# Properties predicted by machine learning for real and hypothetical materials (not simulated directly)

CaZn12In2HgIr4 (P3m1), (11-20) surface
functional: ML-r2SCAN
work function φ: 4.1 eV

tetragonal Pd6AgGa (P4/mmm)
functional: ML-r2SCAN, from the Fermi surface
mean plasma frequency: 5.4 eV

monoclinic Ca2YOsO6 (P21/c)
functional: ML-r2SCAN
static εr: 21

monoclinic Zr3Si (Pm), Zr diffusing interstitially, path: the easiest
functional: ML-r2SCAN on a learned potential's paths
activation barrier for hopping: 0.4 eV

rhombohedral Mg2Ir3Ge (R-3m)
functional: ML-r2SCAN
plasma frequency: 3.7 eV

triclinic Ru6Al2B8ClBr2 (P-1)
functional: ML-r2SCAN
modulus of rigidity (G): 25 GPa

monoclinic BiSbSe3 (P2/m), (001) facet
functional: ML-r2SCAN+rVV10
valence band maximum below the vacuum level: 5.8 eV

Cu6Pd5As (C2/m), (100) surface
functional: ML-r2SCAN
work function φ: 4.7 eV

WB(001) (I41/amd)/NaF(100) (Fm-3m) interface, coincidence cell 2
functional: ML-r2SCAN+rVV10
remark: this method failed a lab check
work of separation: 0.5 J/m²

Ta(111)/ML PdSe2 contact
functional: ML-r2SCAN+rVV10 with HSE06 band edges
remark: this method failed a lab check
n-SBH: 1.3 eV

a-Hf0.7Ge0.3O1.71N0.19 in contact with 4H-SiC
functional: ML-r2SCAN with hybrid band edges
remark: a learned potential made the glass; this method failed a lab check
conduction band discontinuity (Hf0.7Ge0.3O1.71N0.19 minus 4H-SiC): 0.7 eV

Ag5(VO4)Te (I4/mcm)
functional: ML-GW (G0W0@r2SCAN)
estimated band gap: 1.3 eV